ML estimates for materials that may not exist (not first-principles results):

ML-r2SCAN+rVV10 predicts that glassy Te-Y-Ca-O (cation ratio Te:Y:Ca = 48:38:14) (remark: a learned potential made the glass) has a Young's modulus E of 60 GPa.
ML-r2SCAN+rVV10 predicts that amorphous Ba85Si15 oxynitride with 16% N (remark: a learned potential made the glass) has a Young's modulus E of 41.5 GPa.